Estimated by a model fitted to DFT

Crystal & Symmetry & System & Functional & Remark & Result \\
\hline
anatase TiO$_{2}$ & I4$_{1}$/amd, #141 & Te-on-O substitution neighboring a Hf-on-Ti substitution (Te$_\text{O}$–Hf$_\text{Ti}$) & surrogate HSE06 hybrid DFT & shallow levels aren't counted & (8+/6+) CTL above the VBM 1.01 eV \\
diamond cubic Si & Fd-3m & As on Si's site next to interstitial Co & ML-predicted HSE06 hybrid DFT & shallow levels aren't counted & (2+/+) CTL above the VBM 0.66 eV \\